Estimates, from a fitted model

Columns: ML-estimated fundamental gap [electron-volts]; ML-estimated thermal conductivity [W/(m K)]
K1.5Na0.5TiI6O18 3.32, 0.96
BaS0.3Se0.7 3.40, 3.42
Y0.98Nd0.02PO4 8.51, 8.8
Mg2SiS4 4.27, 2.45
AgAl0.99Ga0.01Te2 2.20, 1.18
CuC2(OP)2 1.93, 4.82
Sr0.5PrCu0.5O2 2.48, 1.90
CdHBr 3.79, 1.19
RbAuI0.08Cl3.92 2.29, 0.64
Ba1.724H2.3491Ag0.0979Cl 3.16, 1.53
Ba3NiRu2S9 0.39, 0.93
Ba4SiP4 [P-43n, #218] 1.32, 1.14
Tl0.95K0.05AsSe2 1.42, 0.57
Mo0.46W0.54Te2 0.36, 7.8
Rh0.95Ir0.05SbTe 0.44, 6.0
Cu3Bi6O0.01S9.99I 0.71, 0.500
RbLi2BO3 5.97, 1.49
In0.39Ga0.61AgSe2 1.56, 0.65
Cs0.75Rb0.25I [Fm-3m, #225] 5.78, 0.81
K0.8Rb0.2I 5.74, 1.51
CsScO2 4.90, 2.36
Fe2Ge0.98Sn0.02O4 2.26, 4.20
Cu2Zn0.4Cd0.6SnS4 [I-4, #82] 1.38, 2.98
Sr0.96Ca0.04Ge2O5 4.66, 3.73